Machine-learning estimates, not calculations

Q: What does ML-r2SCAN+rVV10 give for Cu (110) covered by LaNi2 (110)?
A: The ideal work of separation is 3.6 J m⁻².

Q: What does ML-r2SCAN+rVV10 give for Sr3SiO (010) covered by Ti3B4 (001) (remark: this method failed a lab check: work of separation)?
A: The ideal work of separation is 1.1 J m⁻².

Task: estimate the ML-r2SCAN+rVV10 result for YNbO4 (010) covered by HfO2 (010) [Pbca].
Answer: ideal work of separation 2.7 J m⁻²

Task: estimate the ML-r2SCAN+rVV10 result for CaCrO4 (101) covered by Ag2F (10-10) (remark: this method failed a lab check: work of separation).
Answer: ideal work of separation 1.1 J m⁻²

Task: estimate the ML-r2SCAN+rVV10 result for BeO (0001)B covered by Re (10-10) (remark: this method failed a lab check: work of separation).
Answer: ideal work of separation 2.1 J m⁻²

Task: estimate the ML-r2SCAN+rVV10 result for Sb2Te3 (0001) covered by Cu2SiS3 (010).
Answer: ideal work of separation 0.3 J m⁻²

Task: estimate the ML-r2SCAN+rVV10 result for Ti2GaC (0001) covered by Rh (100).
Answer: ideal work of separation 6.4 J m⁻²

Task: estimate the ML-r2SCAN+rVV10 result for InN (0001)A covered by Nb3Pt (111) (remark: this method failed a lab check: work of separation).
Answer: ideal work of separation 4.2 J m⁻²